# Output of a DFT surrogate (not calculations)

* barium hafnium oxide Ba4Hf3O10 (I4/mmm), hydrogen substitutional on oxygen: ML-r2SCAN with HSE06 band edges (remark: further charges may be stable) donor ionization energy (1+/0) 0.76 eV
* bismuth copper oxide BiCuO2 (P2_1/m), nickel substitutional on copper: ML-r2SCAN+rVV10 with HSE06 band edges (remark: further charges may be stable) donor ionization energy (1+/0) 0.88 eV
* TeO2 (Fdd2), manganese substitutional on tellurium: ML-HSE06 (remark: further charges may be stable) donor ionization energy (1+/0) 3.85 eV
* strontium copper oxide Sr4Cu2O7 (P2_1/c), yttrium substitutional on strontium: ML-HSE06 (remark: further charges may be stable) donor ionization energy (1+/0) 0.55 eV
* strontium nickel fluoride SrNiF6 (R-3m), sulfur substitutional on fluorine: ML-HSE06 (remark: further charges may be stable) donor ionization energy (1+/0) 1.89 eV
* GeOS (P-3m1), fluorine substitutional on sulfur: ML-HSE06 (remark: further charges may be stable) donor ionization energy (1+/0) 1.18 eV
* Ca2Si3Ag3Te3O20 (Ima2), O vacancy: ML-HSE06 (remark: further charges may be stable) donor ionization energy (1+/0) 1.11 eV
* CaSi(BO3)2 (R-3), germanium substitutional on boron: ML-HSE06 (remark: further charges may be stable) donor ionization energy (1+/0) 3.37 eV
* Rb2LiIrF6 (Fm-3m), F vacancy: ML-DD-RSH-CAM (remark: further charges may be stable) donor ionization energy (1+/0) 4.55 eV
* Ba4SbAsO (I4mm), gadolinium substitutional on barium: ML-r2SCAN+rVV10 with HSE06 band edges (remark: further charges may be stable; 4f levels left out) donor ionization energy (1+/0) 0.00 eV
* AgAlS2 (I-42d), S on Al's site: ML-HSE06 (remark: further charges may be stable) donor ionization energy (1+/0) 2.52 eV
* lanthanum molybdenum oxide La2MoO6 (I4_1/acd), nitrogen substitutional on oxygen: ML-r2SCAN with HSE06 band edges (remark: further charges may be stable) donor ionization energy (1+/0) 2.66 eV
* AgIn2SbS2 (I-4m2), interstitial H: ML-HSE06 (remark: further charges may be stable) donor ionization energy (1+/0) 0.00 eV
* SnGeSe4 (I-4), native tin interstitial: ML-r2SCAN with HSE06 band edges (remark: further charges may be stable) donor ionization energy (1+/0) 0.81 eV
* stannite Ag2CdSnS4, vanadium substitutional on tin: ML-HSE06 (remark: further charges may be stable) donor ionization energy (1+/0) 0.91 eV
* Ba2OTe (P4/nmm), iodine substitutional on tellurium: ML-DD-RSH-CAM (remark: further charges may be stable) donor ionization energy (1+/0) 0.13 eV